Estimates for ideal, clean interfaces

NbAs(101) [I41md] on a TlErS2(0001) [R-3m] substrate was studied in ML-estimated r²SCAN+rVV10 (remark: this method failed a lab check: work of separation), where its work of separation equals 0.59 J m⁻².
Ta(110) on W2C(101) (ζ-Fe2N structure) was studied in ML-estimated r²SCAN+rVV10 (remark: this method has passed no lab check, and failed one on pairs that react), where its work of separation equals 5.06 J m⁻².
Within ML-estimated r²SCAN+rVV10, Ti2N(210) [P42/mnm] on a NiS(02-21) [R3m] substrate is found to have a work of separation of 3.77 J m⁻².
Within ML-estimated r²SCAN+rVV10, SmRh(100) [Pm-3m] on a KBr(100) [Fm-3m] substrate (remark: this method failed a lab check: work of separation) is found to have a work of separation of 0.53 J m⁻².
Ibam V6Si5(110) on R-3m KLaTe2(01-12) was studied in ML-estimated r²SCAN+rVV10 (remark: this method failed a lab check: work of separation), where its work of separation equals 1.29 J m⁻².
NiS(11-20) [R3m] on a TaAs(103) [I41md] substrate was studied in ML-estimated r²SCAN+rVV10, where its work of separation equals 1.15 J m⁻².
HfSi2(010) [Cmcm] on a LaAlO3(110) [Pm-3m] substrate was studied in ML-estimated r²SCAN+rVV10 (remark: this method failed a lab check: work of separation), where its work of separation equals 1.89 J m⁻².
Within ML-estimated r²SCAN+rVV10, NbIr3(100) [Pm-3m] on an IrGe(001) [Pnma] substrate is found to have a work of separation of 4.31 J m⁻².
Within ML-estimated r²SCAN+rVV10, Ir4Si5(001) [P21/m] on a NbN(10-10) [P-6m2] substrate is found to have a work of separation of 2.66 J m⁻².
Ni3Ge(110) [Pm-3m] on a SiO2(10-10) [P3221] substrate was studied in ML-estimated r²SCAN+rVV10 (remark: this method failed a lab check: work of separation), where its work of separation equals 2.53 J m⁻².
Within ML-estimated r²SCAN+rVV10, Ti3AlC(100) [Pm-3m] on a CaCN2(01-12) [R-3m] substrate (remark: this method failed a lab check: work of separation) is found to have a work of separation of 1.04 J m⁻².
the Co(0001)/Ta-ended TaN(10−12) (tungsten carbide structure) interface was studied in ML-estimated r²SCAN+rVV10 (remark: this method has passed no lab check, and failed one on pairs that react), where its work of separation equals 4.28 J m⁻².
P63/mmc Co(10-10) on Pm-3m LaZn(110) was studied in ML-estimated r²SCAN+rVV10, where its work of separation equals 3.22 J m⁻².
Within ML-estimated r²SCAN+rVV10, MgI2(0001) [P-3m1] on a SrMg2N2(10-11) [P-3m1] substrate is found to have a work of separation of 0.24 J m⁻².
Within ML-estimated r²SCAN+rVV10, Fd-3m Pd13Te3(111) on Pm-3m NiAl(110) is found to have a work of separation of 3.15 J m⁻².
Ta2C(0001) [P-3m1] on a PdTe(0001) [P63/mmc] substrate was studied in ML-estimated r²SCAN+rVV10, where its work of separation equals 3.44 J m⁻².